crystal & method & remark & E [GPa] \\
\hline
amorphous Hf7Si7Se66S20 & ML-r²SCAN+rVV10 & a learned potential made the glass & 13.7 \\
glassy Ni–W–Cu (70 at.% Ni, 26 at.% W and 4 at.% Cu) & ML-r²SCAN & a learned potential made the glass; the modulus is about 15% above a fully relaxed glass's & 160 \\
glassy Co–Zr–Si (82 at.% Co, 10 at.% Zr and 8 at.% Si) & ML-r²SCAN & a learned potential made the glass; the modulus is about 15% above a fully relaxed glass's & 152 \\
amorphous C72H28 at 3.156 g/cm³ & ML-r²SCAN+rVV10 & a learned potential made the glass & 680 \\